Formula; Symmetry; Functional; Remark; Result
MgSnI4; C2/m; ML-r2SCAN+rVV10; -; average electron effective mass 0.45 m0
Pb(001) on top of Hf-terminated SrHfO3(010) (orthorhombic perovskite type); -; ML-r2SCAN+rVV10 with HSE06 band edges; -; barrier height ΦBn 2.48 eV
SrGaSn2; P2_1/m, #11; ML-DFT (r2SCAN); -; Drude plasma energy ħΩ_p 4.43 eV
amorphous (SiO2)0.411(ZnO)0.358(MgO)0.179(Ga2O3)0.053; -; ML-r2SCAN+rVV10; a learned potential made the glass; Young's modulus of elasticity 86 GPa
SrCaCr(PO4)2; P-1, #2; ML-r2SCAN+U; -; K0 77 GPa
YAu2GeSe4; C222_1, #20; ML-DFT (r2SCAN); -; electronic dielectric constant 10.2
Na2Sr9Li4Cl24; Pmmm, #47; ML-DFT (r2SCAN); -; average electron effective mass 0.52 m0
WIr3 on ZnS(001); -; ML-DFT (r2SCAN); -; interfacial energy per unit area (γ_int) 2.03 J m-2